# Output of a DFT surrogate (not calculations)

With ML-r²SCAN, we obtain for melt-quenched amorphous Ti0.55Zr0.3Hf0.15O2 (remark: a learned potential made the glass) a total dielectric constant (electronic + ionic) of 26.2. Calculations on melt-quenched amorphous Zr0.56Ta0.29Hf0.15O2.15 with ML-r²SCAN (remark: a learned potential made the glass) yield a total dielectric constant (electronic + ionic) of 21.8. With ML-r²SCAN, we obtain for amorphous Si79Al21 oxynitride with 43% N (remark: a learned potential made the glass) a total dielectric constant (electronic + ionic) of 6.71. Calculations on amorphous B33H37C30 at 2.160 g/cm³ with ML-r²SCAN (remark: a learned potential made the glass) yield a total dielectric constant (electronic + ionic) of 9.2.